Machine-learning estimates, not calculations

crystal, functional, remark, interfacial work of separation [J/m²]
Fm-3m PbS(111) deposited on R-3 SbI3(0001), ML-r2SCAN+rVV10, -, 0.26
I4/mmm MoSi2(101) on Pm-3n W(110), ML-r2SCAN+rVV10, -, 4.76
Pm-3m MgAg(110) deposited on Fm-3m Na2O(110), ML-r2SCAN+rVV10, this method failed a lab check: work of separation, 1.22
P6/mmm AlB2(0001) deposited on Fm-3m NaCl(100), ML-r2SCAN+rVV10, this method failed a lab check: work of separation, 0.31
Cmcm CaAg(001) on R-3m PtCoO2(0001), ML-r2SCAN+rVV10, -, 3.87
Cmcm ScSi(010) deposited on Pnma Ni2Ge(100), ML-r2SCAN+rVV10, -, 3.56
P-3m1 SrZn2P2(0001) deposited on Fm-3m Li2Te(111), ML-r2SCAN+rVV10, -, 0.56
P42/nmc Nb4O5(100) deposited on Pm-3m VRh3(111), ML-r2SCAN+rVV10, -, 3.77